Surrogate-model predictions

Within ML-r2SCAN+rVV10, Ca4Al6O13(100) covered by TbTe(100) (remark: this method failed a lab check: work of separation) is found to have a W_sep of 0.9 J/m².
Within ML-r2SCAN+rVV10, Sb2Te3(0001) covered by PdTe(10-10) (remark: this method failed a lab check: work of separation) is found to have a W_sep of 0.31 J/m².
Within ML-r2SCAN+rVV10, CoF2(100) covered by Si(111) is found to have a W_sep of 1.65 J/m².
ScGe2(010) covered by PrH2(110) was studied in ML-r2SCAN+rVV10, where its W_sep equals 1.95 J/m².
P63mc ZnO(10-10) on I-42d CdGeAs2(100) was studied in ML-r2SCAN+rVV10, where its W_sep equals 1.04 J/m².
Within ML-r2SCAN+rVV10, VRh3(110) covered by ZrB12(110) is found to have a W_sep of 5.37 J/m².
BaZrO3(100) covered by cubic HfO2(111) was studied in ML-r2SCAN+rVV10, where its W_sep equals 1.47 J/m².
Within ML-r2SCAN+rVV10, Sc3InN(110) covered by Mo(110) is found to have a W_sep of 2.66 J/m².
Within ML-r2SCAN+rVV10, cubic GaN(110) covered by SrPd5(10-10) (remark: this method failed a lab check: work of separation) is found to have a W_sep of 2.06 J/m².
In(101) deposited on Si-terminated CoSi(111) was studied in ML-r2SCAN+rVV10 (remark: this method has passed no lab check, and failed one on pairs that react), where its W_sep equals 2.21 J/m².
Within ML-r2SCAN+rVV10, I41md NbP(103) on Cmmm Ta5B6(010) is found to have a W_sep of 3.86 J/m².
Ni(111) deposited on BaO-terminated BaZrO3(001) was studied in ML-r2SCAN+rVV10 (remark: this method failed a lab check: a work of adhesion's change between two substrates), where its W_sep equals 1.04 J/m².